Estimates, from a fitted model

# ML-estimated highest Γ-point phonon frequency [cm-1]; ML-estimated enthalpy of formation [eV per atom]; ML-estimated volume per atom [Å³]
TlAuCl6 is 370, -0.55, 27.6
MgCu2SnTe4 is 260, -0.39, 29.2
Ba2MgWS6 is 465, -1.6, 23.6
WN2Cl6 is 1196, -0.55, 25.1
aluminium monosulfide (AlS) is 478, -1.2, 20.9
Ba4Ca3Sm4NiO15 is 643, -3.2, 15.52
MnH4BSeN is 2701, -0.44, 12.17
BeIn6Ag2Te10Se is 396, -0.39, 32.0
Cs2RbFe(CN)6 is 2136, -0.21, 21.1
SiIN is 1201, -0.8, 23.5
As1.8P0.2O3 is 965, -1.5, 15.46
monoclinic NaSi2As3 (C2/c) is 465, -0.29, 23.3
MgLi2V2Cl2O6 is 939, -2.4, 14.62
Si2Ni6Ge3O16 is 949, -2.0, 10.21
Rb2Zn3O4 is 610, -1.7, 15.49
monoclinic RbHg5Cl11 (C2/m) is 336, -1.0, 28.2
CeBi12Os4 is 188, -0.02, 26.3
CsAlH4 is 1809, -0.31, 19.84
Zr10Ge7 is 287, -0.9, 19.24
In2AgSe3F is 315, -0.9, 23.6
CdI is 141, -0.51, 33.8
K2Ca2Zn3Sb4 is 215, -0.64, 28.7
Y(MnAs3)4 is 282, -0.37, 18.38
BaHfTe3 is 190, -1.4, 33.3